formula & space group & system & functional & energy to exchange two nearby atoms [eV] \\
\hline
Hg3Tl2O6 & I4/mmm & Tl and Hg on each other's sites, charge: 0 & ML-r²SCAN & 0.57 \\
Co3Al2Si3 & P-1 & Al and Si on each other's sites, charge: 0 & ML-r²SCAN & 0.03 \\
YRhPtIn & F$\bar{4}$3m & Y/Rh site exchange, charge: 0 & ML-r²SCAN & 2.14 \\
Ca$_2$MnO$_4$ & I4/mmm & Mn/Ca site exchange, charge: 0 & ML-r²SCAN+U & 5.53 \\